Approximate values from a learned model for real and hypothetical materials.

ML-DFT (r2SCAN) predicts that the (0001) surface of YCuO2 (space group #194) has a γ_surf of 1.36 J/m2.

ML-r2SCAN+rVV10 predicts that fcc Au (111) deposited on orthorhombic KNbO3 (100) (remark: this method failed a lab check) has a work of separation W_sep of 0.44 J/m2.

ML-DFT (r2SCAN) predicts that Fe3Si8Ni4Rh2 (space group #157) has a plasma frequency ωp of 2.83 eV.

ML-hybrid DFT (HSE06) gives Ca3Cr2Mo3F26 (space group #148) a predicted E_gap of 2.41 eV.

ML-hybrid DFT (HSE06) gives TlAg2RhF8 (space group #10) an ion-clamped dielectric constant of 3.15.

ML-DFT (r2SCAN) predicts that NiPd3Ga (space group #12) has a predicted E_gap of 0.00 eV.

ML-hybrid DFT (HSE06) gives CsBi(UO4)2 (space group P-3) a predicted E_gap of 3.27 eV.

ML-r2SCAN+rVV10 predicts that a-Ge0.82Al0.18O1.91 (remark: a learned potential made the glass) has a Young modulus of 51.6 GPa.

ML-DFT (r2SCAN) gives the (20-1) surface of MoNi4Rh (space group #12) an E_vac − EF of 4.82 eV.

ML-DFT (r2SCAN) predicts that ZnIn4RhAu18 (space group I4) has a B0 of 130 GPa.

ML-DFT (r2SCAN) predicts that the (110) surface of DyPdMg5 (space group #123) has an E_vac − EF of 3.49 eV.

ML-r2SCAN+rVV10 gives ordered K2Sn1.2Ge1.8Se4 (space group #69) an electron band mass of 0.42 m_0.